Crystal, Symmetry, Case, Theory, Remark, Result
FrKSm2O4 (francium potassium samarium oxide), "P63/mmc, no. 194", -, ML-r²SCAN, -, enthalpy of formation -2.86 eV atom⁻¹
In2MoO4(TeO3)2, P21/c, "Zn on In's site, in the growth that favours it most", ML-r2SCAN+rVV10 with HSE06 band edges, further charges may be stable, formation energy with the Fermi level at midgap 0.72 eV
LiRaP (lithium radium phosphide), "Pnma, no. 62", "(010) slab, from the bulk band edges", ML-r²SCAN, -, ionization energy 2.94 eV
C18Na18N2O8, "P-1, no. 2", -, ML-r2SCAN+rVV10, -, estimated band gap 2.55 eV
Ca5Hf2Mg9Zr2O22, "P212121, no. 19", "(103) slab, from the bulk band edges", ML-HSE, -, ionization energy 6.44 eV
NpTa2Se4, P-6m2, -, ML-r²SCAN, -, estimated band gap 0.00 eV
a-Sr0.46Zn0.38Ta0.09Si0.07Ox, -, -, ML-r²SCAN, a learned potential made the glass, ε(0) 13.4
CsRbGe4Cl14O12, "Cm, no. 8", "(11-1) slab, from the bulk band edges", ML-HSE, -, ionization energy 7.84 eV
amorphous SiO2/HfO2 gate stack with 75% B–25% Th oxide dipole layer, -, -, ML-r²SCAN, a learned potential made the glass; this method failed a lab check; the HfO2 is largely crystalline, gate threshold voltage shift -0.261 V
KMn(CO3)2, "P-1, no. 2", -, ML-r2SCAN+U, -, estimated band gap 1.49 eV
BeB2S4, "I-42m, no. 121", -, ML-HSE, -, optical permittivity ε_opt 5.78
Ba3YAlTe6 (barium yttrium aluminum telluride), "R-3c, no. 167", -, ML-r2SCAN and r2SCAN+rVV10, -, optical permittivity ε_opt 7.15
SrSn3F12 (strontium tin fluoride), "P-1, no. 2", (001) slab, ML-r²SCAN, -, surface energy γ 0.21 J/m2
Cu(Tl) alloy at 900 K, -, -, ML-r²SCAN, -, GB segregation free energy -0.72 eV
CaSn2Te3 (calcium tin telluride), "Immm, no. 71", "Ca vacancy migration, ion charge: 2, path: the easiest", ML-r2SCAN on a learned potential's paths, -, activation energy for migration 1.29 eV
a-Hf0.43Si0.28Ti0.21La0.08Ox, -, -, ML-r2SCAN+rVV10, a learned potential made the glass, formation energy relative to the pure elements -3.43 eV atom⁻¹
MgPd(110) [Pm-3m]/Cu2ZnSiTe4(001) [I-42m] contact, -, -, ML-r2SCAN+rVV10 with HSE06 band edges, this method failed a lab check, n-type Schottky barrier 0.36 eV
fcc Cu, -, isolated Mn solute atom, ML-r²SCAN, -, dissolution energy from the elemental solute 0.16 eV
Ta2TeRuO8, "C2, no. 5", -, ML-HSE, -, optical permittivity ε_opt 5.52
BiF3 (bismuth fluoride), "Imm2, no. 44", -, ML-r2SCAN+rVV10, -, mh* 2.71 m0
Ta-Re-Ru compound Ta2ReRu, "Fm-3m, no. 225", (110) slab, an ML model of the study of adsorption in HSE06+D4 (starting from r2SCAN's structures), -, energy change on hydrogen adsorption using the HSE06 hybrid functional with Grimme's D4 dispersion -1.24 eV
BaHf2Al6S14, P21/c, -, ML-r2SCAN+rVV10, -, electron band mass 2.00 m0
TaTi2Te4 (tantalum titanium telluride), "P-3m1, no. 164", -, ML-r2SCAN+rVV10, -, enthalpy of formation -0.61 eV atom⁻¹
"a-Ga–Si–S (3 at.% Ga, 21 at.% Si and 76 at.% S)", -, -, ML-r2SCAN+D3, a learned potential made the glass, estimated electronic gap not counting tail states 2.68 eV